# Predictions of a model fitted to DFT for known or invented materials (not first-principles results)

crystal	symmetry	system	theory	remark	result
a-Ti0.9Si0.1O1.22N0.52–4H-SiC interface	-	-	ML-r2SCAN with hybrid band edges	a learned potential made the glass; this method failed a lab check	electron barrier -0.71 eV
MoTm2O6	Pm	-	ML-HSE06	4f levels left out	estimated band gap 3.69 eV
ordered SrSi0.4Ge0.6O3	P2_1	Sr vacancy, growth conditions most conducive to defect formation	ML-r2SCAN with HSE06 band edges	further charges may be stable	formation energy with Fermi level in mid gap 1.68 eV
crystalline Ta3ZrN4 in contact with a-ZrO2, with 2 interfacial O atoms per nm²	-	-	ML-r²SCAN	a learned potential made the glass; this method failed a lab check	effective work function 3.98 eV
NiTe2 contact to single-layer phosphorene	-	-	ML-r2SCAN+rVV10	-	unrelaxed work of separation 0.34 J/m²
Bi(0001)/YF3(010) (β-YF3 structure) interface	-	-	ML-r2SCAN+rVV10 with HSE06 band edges	-	electron barrier 3.72 eV
Sr4Ti3Mo9N4O22	P312	Si on Ti's site, in the growth that favours it most	ML-r2SCAN with HSE06 band edges	further charges may be stable	formation energy with Fermi level in mid gap 0.68 eV
PuBr3-type DyCl3(001) covered by MAX-phase Ti2AlN(0001)	-	-	ML-r2SCAN+rVV10 with HSE06 band edges	this method failed a lab check; 4f levels left out	electron barrier 0.59 eV
AuGa5Te8	P-42m	(100) surface	ML-r2SCAN+rVV10	-	ionization potential 5.15 eV
Ge8H8O2	P2_1/c	H vacancy	ML-HSE06	further charges may be stable	transition level above valence band (0/-1) 1.21 eV
Ir	P63/mmc	dilute Pd solute	ML-r²SCAN	-	heat of solution from its element 0.56 eV
non-crystalline (Nb2O5)0.304(Ga2O3)0.178(HfO2)0.326(ZrO2)0.193	-	-	ML-r2SCAN+rVV10	a learned potential made the glass	formation energy -2.98 eV/atom
NiGaF8	C2/c	-	ML-r²SCAN	-	shear modulus 22.2 GPa
Au(111)/AlPO4(10−12) (berlinite structure) interface	-	-	ML-r2SCAN+rVV10 with HSE06 band edges	-	electron barrier 3.43 eV
RbSb5S8	Cm	La-for-Rb substitution	ML-r2SCAN+rVV10 with HSE06 band edges	further charges may be stable	transition level above valence band (0/-1) 1.75 eV
AuIrMg2	I4/mmm	-	ML-r²SCAN	-	energy of formation -0.49 eV per atom
SrAl2O4	P21/m	interstitial O	ML-HSE06	further charges may be stable	transition level above valence band (0/-1) 2.88 eV
P63/mmc Re(10-10) on P42/mnm SnO2(110), fit 2	-	-	ML-r2SCAN+rVV10 with HSE06 band edges	this method failed a lab check	electron barrier -0.27 eV
MgCoSi5	P4/mmm	-	ML-r²SCAN	-	estimated band gap 0.00 eV
Ca2HgN	Cmcm	(010) surface	ML-r²SCAN	-	surface energy 0.60 J/m²
AuY2Si3	Imm2	-	ML-r²SCAN	-	plasma frequency 3.83 eV
V3Ge on AlAs(001)	-	-	ML-r²SCAN	-	interface energy 1.08 J/m²
Mn3ThTe2AsSe3	I-4	-	ML-r²SCAN	without LO-TO splitting	top optical phonon 228 cm⁻¹
Cu4Ni2Zr3	P-62m	-	ML-r²SCAN	-	energy of formation -0.27 eV per atom
AlKGeO4	P6_3	-	ML-r²SCAN	-	electronic permittivity by r2SCAN 2.53
monoclinic CaGa4O7(100) covered by hexagonal ScB2(10-11)	-	-	ML-r2SCAN+rVV10 with HSE06 band edges	this method failed a lab check	electron barrier 0.60 eV
Tm/c-BN(001) interface	-	-	ML-r2SCAN with HSE06 band edges	this method failed a lab check; 4f levels left out	electron barrier 3.44 eV
CdCu2GeTe2Se2	C2	Br-for-Se substitution	ML-HSE06	further charges may be stable	transition level above valence band (0/-1) 0.79 eV
non-crystalline Hf0.64Sc0.36O0.728N0.728	-	-	ML-r2SCAN+rVV10	a learned potential made the glass	formation energy -2.74 eV/atom
Pd3Ni2	C2/c	-	ML-r²SCAN	-	shear modulus 60 GPa
R-3m PtCoO2(0001) on Pm-3m Rb3SI(100)	-	-	ML-r2SCAN+rVV10 with HSE06 band edges	this method failed a lab check	electron barrier 0.70 eV
VSrS3	Cmc2_1	B in an interstitial position	an ML model of the study of a defect (r2SCAN+rVV10, against HSE06's band edges)	further charges may be stable	defect's formation energy in mid-gap, under the growth that favours it 1.55 eV